Estimates, from a fitted model

Table. ML-estimated hardness [GPa].
YbSi₄Os [Pbam], 9.9
Hf₅Zr₈SnC₁₂, 17.5
HfCuWC₃, 14.3
Pt₀.₄₈Ag₀.₅₂, 2.20
Zr₃NbC₄ [Cmmm], 27.5
Nb2N0.3Sn0.7C, 4.00
CuGe₃, 5.2